Machine-learning estimates, not calculations

I4/mmm In(001) on Fm-3m NdS(100) by ML-predicted r²SCAN+rVV10 => work of separation per unit area 0.9 J m-2
cubic BAs(111)B covered by antifluorite K2Te(111) by ML-predicted r²SCAN+rVV10 => work of separation per unit area 0.4 J m-2
cubic MgAg(110) covered by orthorhombic YGe3(010) by ML-predicted r²SCAN+rVV10 => work of separation per unit area 1.9 J m-2
Pm-3m TmAu(110) on I-42d CuBSe2(101) by ML-predicted r²SCAN+rVV10 (remark: this method failed a lab check: work of separation) => work of separation per unit area 1.9 J m-2
pyrochlore Lu2Sn2O7(110) covered by rhombohedral KHoS2(0001) by ML-predicted r²SCAN+rVV10 => work of separation per unit area 0.7 J m-2
β-Co(111) covered by B32 LiGa(110) by ML-predicted r²SCAN+rVV10 => work of separation per unit area 2.9 J m-2
rhombohedral KHoS2(10-14) covered by TaN(10-10) (P-6m2) by ML-predicted r²SCAN+rVV10 (remark: this method failed a lab check: work of separation) => work of separation per unit area 0.8 J m-2
orthorhombic TaNi3(001) covered by α-W(110) by ML-predicted r²SCAN+rVV10 => work of separation per unit area 5.1 J m-2
P63/mmc Sr(10-10) on Fm-3m Pd(110) by ML-predicted r²SCAN+rVV10 => work of separation per unit area 3.4 J m-2
monoclinic Ca3V2O8(100) covered by B1 LiF(100) by ML-predicted r²SCAN+rVV10 => work of separation per unit area 0.5 J m-2
hexagonal PbI2(0001) [4H polytype] covered by hexagonal Hf5Ge3(10-11) by ML-predicted r²SCAN+rVV10 (remark: this method failed a lab check: work of separation) => work of separation per unit area 1 J m-2
tetragonal Zr9S2(101) covered by hexagonal Ru(0001) by ML-predicted r²SCAN+rVV10 => work of separation per unit area 4.4 J m-2